Machine-learning estimates, not calculations

estimated HSE06 gives the Sc–P complex (Sc_Sn–P_Sn) in rutile SnO2 (P4_2/mnm, #136) a binding energy of the complex for E_F at the VBM (positive means attraction) of 0.57 eV.
ML-estimated HSE06 predicts that the Ta–N complex (Ta_In–N_O) in bixbyite In2O3 (Ia-3, #206) has a binding energy of the complex for E_F at midgap (positive means attraction) of 0.21 eV.
ML-predicted HSE06 predicts that the Na–Li complex (Na_i–Li_i) in HfZrO4 (Pc, #7) (chemically ordered alloy) has a binding energy of the complex for (Li_i–Na_i)^{0} formed from Li_i^{1-} + Na_i^{1+} (positive means attraction) of 0.52 eV.
estimated HSE06 predicts that the O–Al complex (O_Si–Al_Si) in 4H-SiC has a binding energy of the complex for (Al_Si–O_Si)^{0} formed from Al_Si^{1-} + O_Si^{1+} (positive means attraction) of 0.83 eV.
estimated HSE06 predicts that Ag on Hf's site next to interstitial Co in monoclinic HfO2 (P21/c) has a binding energy of the complex for (Ag_Hf–Co_i)^{0} formed from Ag_Hf^{2-} + Co_i^{2+} (positive means attraction) of 2.49 eV.
ML-HSE06 predicts that the La–Cu complex (La_Sc–Cu_Sc) in cubic Sc2O3 (Ia-3, #206) has a binding energy of the complex for E_F at midgap (positive means attraction) of 0.49 eV.
ML-estimated HSE06 gives the Mg–Ge complex (Mg_Zn–Ge_In) in InGaZnO4 (P2/m, #10) (chemically ordered alloy) a binding energy of the complex for neutral pair from neutral constituents (positive means attraction) of 0.01 eV.
ML-predicted HSE06 gives the Li–K complex (Li_i–K_i) in alpha-quartz SiO2 (P3_221, #154) a binding energy of the complex for neutral pair from neutral constituents (positive means attraction) of 3.83 eV.
ML-predicted HSE06 predicts that the Na–Na complex (Na_i–Na_Si) in β-Si3N4 has a binding energy of the complex for (Na_Si–Na_i)^{1-} formed from Na_Si^{2-} + Na_i^{1+} (positive means attraction) of 2.04 eV.
estimated HSE06 predicts that Hf on Si's site next to S on O's site in Si2N2O (Cmc21) has a binding energy of the complex for (Hf_Si–S_O)^{1+} formed from Hf_Si^{0} + S_O^{1+} (positive means attraction) of 0.65 eV.
surrogate HSE06 predicts that the Mn–H complex (Mn_i–H_i) in hexagonal GaN has a binding energy of the complex for E_F at the VBM (positive means attraction) of -1.1 eV.
ML-predicted HSE06 gives the Se–C complex (Se_P–C_P) in zinc blende GaP (F-43m, #216) a binding energy of the complex for neutral pair from neutral constituents (positive means attraction) of 2.63 eV.